Machine-learning estimates for known or invented materials (not calculations).

We ran ML-r2SCAN on BaNd2CuO5 [P4/mbm, no. 127] and found that its hole effective mass along c is 6.0 m_0.

When AgBSe2 [P21, no. 4] is calculated with ML-r2SCAN+rVV10, the hole effective mass along c is 1.10 m_0.

We ran ML-r2SCAN+rVV10 on Cs5TlZnIr2Br6 [P4/mmm, no. 123] and found that its hole effective mass along c is 2.26 m_0.

We ran ML-r2SCAN+rVV10 on ordered InAs0.8P0.2 [R3m, no. 160] and found that its hole effective mass along c is 0.93 m_0.